Within ML-r2SCAN meta-GGA, amorphous tungsten-nickel-boron (58 at.% W, 11 at.% Ni and 31 at.% B) (remark: a learned potential made the glass) is found to have a mass density ρ_m of 15.71 g cm⁻³.